These calculated values have been blurred a little, so none is exact

Task: estimate the approximate HSE result for a vanadium-on-Si substitution complexed with a Mg-on-Si substitution in 4H-carborundum (P6$_3$mc).
Answer: pairing energy for (Mg$_{Si}$–vanadium$_{Si}$)$^{+}$ formed from Mg$_{Si}^{0}$ + vanadium$_{Si}^{+}$ (> 0 is attractive) 0.77 eV

Q: What does approximate HSE06 give for a calcium atom occupying an aluminum site paired with a Zr_Al substitution in α-Al2O3?
A: The transition level above valence band (0/-1) is 6.61 eV.